These calculated values have been blurred a little, so none is exact

HZO in Pc, no. 7, complex formed by silicon on the hafnium site and the oxygen self-interstitial, ordered arrangement of the alloy atoms | approximate HSE06 | transition level above valence band (+2/0) 0.62 eV
α-Al2O3 in R-3c, Mg on Al's site next to Zn on Al's site | approximate HSE06 | binding energy (positive if they attract) (between neutral defects) -0.11 eV